Estimates from a network trained on simulations:

Within ML-HSE06+SOC, the In0.9375Al0.0625As0.875Sb0.125/InSb0.5P0.5 heterojunction grown on GaSb(001) (remark: this method failed a lab check) is found to have a valence band discontinuity ΔE_v (positive if higher in In0.9375Al0.0625As0.875Sb0.125) of -0.18 eV.
the Zn0.875Mg0.125O/Ga0.5Al0.5N heterojunction grown on Mg0.125Zn0.875O(10−10) was studied in ML-HSE06+SOC (remark: this method failed a lab check), where its valence band discontinuity ΔE_v (positive if higher in Mg0.125Zn0.875O) equals 0.19 eV.
the Ge0.40625Si0.59375/Sn0.0625Ge0.9375 heterojunction grown on GaAs(001) was studied in ML-HSE06+SOC (remark: this method failed a lab check), where its valence band discontinuity ΔE_v (positive if higher in Si0.59375Ge0.40625) equals -0.55 eV.
InP/In0.5625Ga0.4375As on InAs(001) was studied in ML-HSE06+SOC (remark: this method failed a lab check), where its valence band discontinuity ΔE_v (positive if higher in InP) equals -0.38 eV.
Within ML-HSE06+SOC, the Ge0.9375Si0.0625/Ge0.25Si0.75 heterojunction grown on Si(001) (remark: this method failed a lab check) is found to have a valence band discontinuity ΔE_v (positive if higher in Si0.0625Ge0.9375) of 0.73 eV.
Within ML-HSE06+SOC, the Ge0.46875Si0.53125/In0.3125Al0.3125Ga0.375P0.875Sb0.125 heterojunction grown on Si0.25Ge0.75(001) (remark: this method failed a lab check) is found to have a valence band discontinuity ΔE_v (positive if higher in Si0.53125Ge0.46875) of 0.35 eV.
the Ga0.125Al0.875As/Ge heterojunction grown on InP(001) was studied in ML-HSE06+SOC (remark: this method failed a lab check), where its valence band discontinuity ΔE_v (positive if higher in Al0.875Ga0.125As) equals -1.04 eV.
In0.375Al0.625P/In0.3125Ga0.6875As0.9375P0.0625 on GaAs(001) was studied in ML-HSE06+SOC (remark: this method failed a lab check), where its valence band discontinuity ΔE_v (positive if higher in In0.375Al0.625P) equals -0.90 eV.